amorphous Fe79B16Ta5
functional: ML-r²SCAN
remark: a learned potential made the glass
ρ: 8.2 g/cm3

amorphous Sb30Ge25Te23Se22
functional: ML-r2SCAN+rVV10
remark: a learned potential made the glass
ρ: 5.5 g/cm3

amorphous La50Bi29Te21 oxide
functional: ML-r2SCAN+rVV10
remark: a learned potential made the glass
ρ: 6.5 g/cm3

amorphous Al2O3–BaO–ZrO2 (40.8 mol% Al2O3, 39.4 mol% BaO, 19.7 mol% ZrO2)
functional: ML-r2SCAN+rVV10
remark: a learned potential made the glass
ρ: 4.2 g/cm3

amorphous Fe81La15Si4
functional: ML-r²SCAN
remark: a learned potential made the glass
ρ: 7.0 g/cm3

amorphous Si50Al20Y18Zr12 oxynitride with 30% N
functional: ML-r2SCAN+rVV10
remark: a learned potential made the glass
ρ: 3.7 g/cm3

amorphous Ta67Zr21Ti12
functional: ML-r²SCAN
remark: a learned potential made the glass
ρ: 12.7 g/cm3

amorphous W0.83Hf0.17O2.5N0.22
functional: ML-r2SCAN+rVV10
remark: a learned potential made the glass
ρ: 6.1 g/cm3

amorphous Si0.47P0.32B0.21O1.05N0.67
functional: ML-r2SCAN+rVV10
remark: a learned potential made the glass
ρ: 2.5 g/cm3

amorphous Ni65P35 oxide
functional: ML-r2SCAN+rVV10
remark: a learned potential made the glass
ρ: 4.0 g/cm3

amorphous Se70Ge18Si12
functional: ML-r2SCAN+rVV10
remark: a learned potential made the glass
ρ: 3.8 g/cm3

amorphous Al0.41Hf0.36Zr0.23O1.2N0.4
functional: ML-r2SCAN+rVV10
remark: a learned potential made the glass
ρ: 6.5 g/cm3

amorphous Se37Ge32As31
functional: ML-r2SCAN+rVV10
remark: a learned potential made the glass
ρ: 4.7 g/cm3

amorphous Ge25Sb16P10Te49
functional: ML-r2SCAN+rVV10
remark: a learned potential made the glass
ρ: 5.5 g/cm3

amorphous As42Se30Te20Ge8
functional: ML-r2SCAN+rVV10
remark: a learned potential made the glass
ρ: 4.8 g/cm3

amorphous Bi2O3–TiO2 (60 mol% Bi2O3, 40 mol% TiO2)
functional: ML-r2SCAN+rVV10
remark: a learned potential made the glass
ρ: 7.7 g/cm3

amorphous In2O3-TiO2-ZrO2 (molar ratio 70.9:18.8:10.3)
functional: ML-r2SCAN+rVV10
remark: a learned potential made the glass
ρ: 6.5 g/cm3

amorphous Al27Se64Te9
functional: ML-r2SCAN+rVV10
remark: a learned potential made the glass
ρ: 4.2 g/cm3

amorphous Co46Fe30B24
functional: ML-r²SCAN
remark: a learned potential made the glass
ρ: 7.9 g/cm3

amorphous Si0.59Sr0.33Ca0.08O0.59N0.67
functional: ML-r2SCAN+rVV10
remark: a learned potential made the glass
ρ: 3.5 g/cm3

amorphous Al0.53Y0.25Si0.22O0.96N0.43
functional: ML-r2SCAN+rVV10
remark: a learned potential made the glass
ρ: 3.7 g/cm3

amorphous B2O3–Al2O3–Nb2O5–TiO2 (68.6 mol% B2O3, 16.2 mol% Al2O3, 5.7 mol% Nb2O5, 9.5 mol% TiO2)
functional: ML-r2SCAN+rVV10
remark: a learned potential made the glass
ρ: 2.3 g/cm3

amorphous In2O3-Ga2O3-ZnO (molar ratio 57.7:22.5:19.8)
functional: ML-r2SCAN+rVV10
remark: a learned potential made the glass
ρ: 6.4 g/cm3

amorphous Si77In19As4
functional: ML-r2SCAN+rVV10
remark: a learned potential made the glass
ρ: 4.2 g/cm3

amorphous Y2O3–Al2O3–HfO2 (49.1 mol% Y2O3, 26.3 mol% Al2O3, 24.6 mol% HfO2)
functional: ML-r2SCAN+rVV10
remark: a learned potential made the glass
ρ: 5.3 g/cm3

amorphous Co69Ge23In8 oxide
functional: ML-r2SCAN+rVV10
remark: a learned potential made the glass
ρ: 5.4 g/cm3

amorphous B72Nb28 oxide
functional: ML-r2SCAN+rVV10
remark: a learned potential made the glass
ρ: 2.8 g/cm3

amorphous Sc2O3–TiO2 (57.5 mol% Sc2O3, 42.5 mol% TiO2)
functional: ML-r2SCAN+rVV10
remark: a learned potential made the glass
ρ: 3.9 g/cm3

amorphous W82Fe7P7N4
functional: ML-r²SCAN
remark: a learned potential made the glass
ρ: 16.6 g/cm3

amorphous Si17Ge14Te69
functional: ML-r2SCAN+rVV10
remark: a learned potential made the glass
ρ: 4.9 g/cm3

amorphous B49Al41La10 oxynitride with 18% N
functional: ML-r2SCAN+rVV10
remark: a learned potential made the glass
ρ: 3.1 g/cm3

amorphous Co54Ta19Fe15Nb12
functional: ML-r²SCAN
remark: a learned potential made the glass
ρ: 10.9 g/cm3